Machine-learning estimates for real and hypothetical materials (not simulated directly):

Within an ML model of a learned potential, melt-quenched amorphous lanthanum silicon oxynitride (La<sub>0.68</sub>Si<sub>0.32</sub>O<sub>1.423</sub>N<sub>0.158</sub>) is found to have a specific mass of 5.34 g/cm³.
monolayer Bi2Te3 on Fe(110) was studied in ML-r²SCAN+rVV10, where its ideal work of separation (unrelaxed) equals 2.30 J/m^2.
melt-quenched amorphous Ag<sub>0.37</sub>Hf<sub>0.33</sub>Sb<sub>0.2</sub>Te<sub>0.1</sub> was studied in ML-r²SCAN+rVV10 (remark: a learned potential made the glass), where its ΔE<sub>f</sub> equals -0.16 eV/atom.
Within ML-r²SCAN+U+rVV10, SrMn<sub>2</sub>CdCl<sub>8</sub> (C2/m) is found to have an estimated VBM–CBM gap of 4.00 eV.